Estimates for ideal, clean interfaces

formula, functional, remark, work of separation [J/m²]
monoclinic Cu2GeSe3(010) with a 3C-Ag(110) overlayer, ML-estimated r²SCAN+rVV10, this method failed a lab check: work of separation, 1.22